# Properties predicted by machine learning for real and hypothetical materials (not simulated directly)

Calculations on MnAlPbO6 in P42nm with ML-r²SCAN+U yield an effective mass (holes) of 2.54 m0.
With ML-r²SCAN, we obtain for a crystalline NbWC₂/a-SiO₂ gate stack (remark: a learned potential made the glass; this method failed a lab check) a Φ_m,eff of 4.12 eV.
With ML-r²SCAN, we obtain for amorphous Co28P29Fe22Zr21 (remark: a learned potential made the glass) a formation energy per atom (E_form) of -0.55 eV atom⁻¹.
Calculations on interstitial N in C23H22O5 in P1 with an ML model of the study of a defect (r²SCAN, against HSE06's band edges) (remark: further charges may be stable) yield an energy of formation of the defect with the Fermi energy at the gap centre, in the growth limit that favours it of 3.09 eV.
With ML-r²SCAN and HSE06, we obtain for monoclinic HgAgLaCaO₄ in No. 13 a static dielectric constant ε_0 of 10.0.
Calculations on the (111) surface of Ba3ScGe2P7 in Cc (from the bulk band edges) with ML-HSE06 yield an ionization energy of 4.15 eV.
With ML-r²SCAN+rVV10, we obtain for amorphous lanthanum scandium zinc oxynitride (La₀.₃₅Sc₀.₃₄Zn₀.₃₁O₁.₁₃₅N₀.₁₄) (remark: a learned potential made the glass) a formation energy per atom (E_form) of -2.96 eV atom⁻¹.
With ML-r²SCAN, we obtain for Ba2ZnMoO6 in I4/m an electronic dielectric constant of 5.01.
With ML-r²SCAN, we obtain for a neutral copper vacancy defect in orthorhombic VCuTe₃ in No. 62 (Cu-rich chemical potentials) an energy of formation of 0.65 eV.
Calculations on Li on Zn's site in CaZn3O4 in Cm (in the growth that favours it most) with ML-r²SCAN with HSE06 band edges (remark: further charges may be stable) yield a formation energy ΔE_f with the Fermi level at the center of the bandgap of 0.73 eV.
Calculations on K₂HgO₂ (001) [I4/mmm] on GeTe (110) [Fm3̄m] with ML-r²SCAN+rVV10 with HSE06 band edges yield a valence band lineup (K₂HgO₂ measured from GeTe) of -0.31 eV.
With an ML model of a dielectric-dependent hybrid + spin-orbit coupling, we obtain for BiGaO3/Y0.5Bi0.5ScO3 on KNbO3(001) (remark: this method failed a lab check) a valence band lineup (BiGaO₃ measured from Y₀.₅Bi₀.₅ScO₃) of 0.02 eV.
Calculations on amorphous Nb81La11Si5Ta3 oxide with ML-r²SCAN (remark: a learned potential made the glass) yield an ε_s of 22.0.
Calculations on the (101) surface of BeSe2 in Pnnm (from the bulk band edges) with ML-r²SCAN yield an ionization energy of 5.40 eV.
Calculations on the corundum-structured In₂O₃ (112̄0)/TiAl (101) interface with ML-r²SCAN+rVV10 with HSE06 band edges yield a φ_Bn of -0.74 eV.
Calculations on a-SiO₂/a-HfO₂ (oxide layer: 50% Mg + 50% Sc) with ML-r²SCAN (remark: a learned potential made the glass; this method failed a lab check; the HfO2 is largely crystalline) yield a V_t shift of -0.256 V.
With ML-r²SCAN, quasi-harmonic to first order, we obtain for Pd2TiO4 in Fd-3m a direction-averaged linear expansion coefficient α_L(300 K) computed with the r2SCAN functional of 4.1 10⁻⁶/K.
Calculations on a monoclinic Ga₂SrO₂Se₂(111) slab in No. 5 with ML-r²SCAN+rVV10 yield an ionization energy of 5.67 eV.
With ML-r²SCAN+rVV10, we obtain for amorphous Ta₀.₆₁Sc₀.₂₈Hf₀.₁₁Ox (remark: a learned potential made the glass) a formation energy per atom (E_form) of -3.30 eV atom⁻¹.
Calculations on an orthorhombic CrHf(010) slab in No. 63 with ML-r²SCAN+rVV10 yield a surface energy σ of 1.99 J/m².
Calculations on Ir(001) on N-ended Ta2N(−12−11) (ε-Fe2N structure) with ML-r²SCAN+rVV10 (remark: this method failed a lab check) yield a separation work of 4.91 J/m².
Calculations on monoclinic ZrSc₂Rb₂Te₆ in No. 12 with ML-HSE06 yield a predicted bandgap energy of 1.08 eV.
With an ML model of the study of adsorption in HSE06+D4 (starting from r²SCAN+rVV10's structures), we obtain for a trigonal W₂S₃O(011̄4) slab in No. 156 an E_ads of CO (HSE06+D4) of -1.75 eV.
With ML-r²SCAN+U, we obtain for SrGe2VO7 in I-4 a ΔE_f of -2.39 eV atom⁻¹.